Surrogate-model predictions.

tetragonal MgFeCuIr$_{4}$S$_{9}$ (P4mm) | ML-r²SCAN (remark: without LO-TO splitting) | highest phonon wavenumber at q = 0 (without LO–TO splitting) 432 cm⁻¹
tetragonal Zn$_{2}$ZrO$_{4}$ (P4$_{3}$22), Zn$_{\mathrm{Zr}}$ | ML-r²SCAN with HSE06 band edges (remark: further charges may be stable) | (0/−) CTL above the VBM 1.05 eV
a-Te$_{77}$B$_{13}$Ga$_{10}$ | ML-r²SCAN (remark: a learned potential made the glass) | zero-frequency dielectric constant 24.0
tetragonal WCo$_{4}$Pt$_{5}$ (P4/mmm) | ML-r²SCAN | Drude plasma frequency 5.22 eV
monoclinic Bi$_{4}$Mg$_{4}$O$_{11}$Se (Pc) | ML-r²SCAN+D4 | estimated band gap E$_{g}$ 2.44 eV
hexagonal Ni$_{5}$Ga$_{4}$ (P6$_{3}$mc) | ML-r²SCAN | incompressibility 170 GPa
a-CaO-Lu$_{2}$O$_{3}$ (molar ratio 71:29) | ML-r²SCAN (remark: a learned potential made the glass) | zero-frequency dielectric constant 14.2
hexagonal HfGa$_{2}$TeO$_{8}$ (P6$_{3}$cm) | ML-r²SCAN | m$_{h}$* 3.7 m₀
Mo2S3 on AlSb(110) | ML-r²SCAN with HSE06 band edges (remark: this method failed a lab check) | Φ$_{Bn}$ 1.07 eV
cubic Pu$_{6}$In$_{2}$C (Fm$\bar{3}$m) | ML-r²SCAN | E$_{f}$ -0.35 eV atom⁻¹
Y2V2Ni4RhAuO14 (C2) | ML-r²SCAN | electron effective mass 5.5 m₀
tetragonal Ba$_{2}$AsSe (I4$_{1}$/amd) | ML-r²SCAN | m$_{h}$* 1.31 m₀